Surrogate-model predictions

ML-predicted r2SCAN+rVV10 gives a film of iron(110) on barium orthoplumbate (112) (remark: this method failed a lab check: work of separation) a work of interfacial separation of 2.6 J/m^2. ML-predicted r2SCAN+rVV10 predicts that a film of hexagonal cobalt(10$\bar{1}$0) on calcium iodide (0001) (remark: this method failed a lab check: work of separation) has a work of interfacial separation of 0.39 J/m^2. ML-predicted r2SCAN+rVV10 gives a film of V$_3$B$_4$(112) on titanium disilicide (010) [Fddd] a work of interfacial separation of 3.55 J/m^2. ML-predicted r2SCAN+rVV10 gives P6/mmm MgB2(10-11) on R-3m Bi4Se3(0001) a work of interfacial separation of 0.72 J/m^2.